According to ML-r²SCAN, LuBO3 (P-1) has a r2SCAN-BTE orientationally averaged lattice thermal conductivity at room temperature in the isotopically pure limit of 4.0 W/(m·K).

At the ML-r²SCAN level, Ag5MgPO6 (P-31c, No. 163) (300 K) shows a κ_lat without phonon-isotope scattering of 1.85 W/(m·K).

According to ML-r²SCAN, distrontium silicide (P2/c, No. 13) (300 K) has a κ_lat without phonon-isotope scattering of 1.52 W/(m·K).

According to ML-r2SCAN+D4, Ca15Pr4U2Cu12S31 (P1) (temperature: 300) has a r2SCAN-BTE orientationally averaged lattice thermal conductivity at room temperature in the isotopically pure limit of 1.34 W/(m·K).

At the ML-r²SCAN level, yttrium zirconium copper oxide (Y2ZrCu2O9) (P2/m, No. 10) shows a r2SCAN-BTE orientationally averaged lattice thermal conductivity at room temperature in the isotopically pure limit of 5.5 W/(m·K).

At the ML-r²SCAN level, silver copper zirconium selenide (AgCuZrSe3) (P2_1/m, No. 11) shows a r2SCAN-BTE orientationally averaged lattice thermal conductivity at room temperature in the isotopically pure limit of 0.94 W/(m·K).

According to ML-r2SCAN+rVV10, strontium lanthanum bismuth antimonide (Sr6La2Bi3Sb3) (C2, No. 5) has a r2SCAN-BTE orientationally averaged lattice thermal conductivity at room temperature in the isotopically pure limit of 1.13 W/(m·K).

According to ML-r²SCAN, Li4Y17InBi6O40 (Pmma, No. 51) has a r2SCAN-BTE orientationally averaged lattice thermal conductivity at room temperature in the isotopically pure limit of 3.21 W/(m·K).